These calculated values have been blurred a little, so none is exact.

Approximate DFT (r2SCAN) segregation energy (from the interior of GaN) for substitutional P on the N site at the In0.25Ga0.75N/GaN(0001) interface (0.71 × 10¹⁴ atoms per square centimeter): about -0.41 eV.
Approximate DFT (r2SCAN) puts the migration barrier (along [1 0 0]) for B migration by the interstitial mechanism in NiSi (Pnma, orthorhombic) at 1.2 eV.
Entry for I4/mmm Na2HgO2(001) on C2/m Zn2V2O7(110): approximate r²SCAN+rVV10 with HSE06 band edges conduction offset (film less substrate) = 1.50 eV.
Question: For a pair made of a missing Al atom and a missing O atom in rhombohedral perovskite lanthanum aluminum oxide, what is the lowest energy found relative to the nearest pair (charge -1, 4.14 Å apart) in approximate DFT (r2SCAN)? Answer: about 0.9 eV.
If you need the migration barrier (within the (1 0 -1) plane) for diffusion of Ti-site Hf via Ti vacancies in titania (I4_1/amd, no. 141, anatase, net charge -4) (remark: The r2SCAN search in 216 sites also met a path whose top is at only about 2.3 eV), approximate DFT (r2SCAN) gives 2.70 eV.
Approximate DFT (r2SCAN) | crystalline Ta3WC4 on amorphous ZrO2 with 4.5 O/nm² between them (remark: a learned potential made the glass) | unrelaxed work of separation | about 3.9 J/m²
For the junction between the AlAs layer and the underlying (001)-oriented GaAs, the approximate DFT (r2SCAN) conduction band offset (AlAs less GaAs) is 0.31 eV.
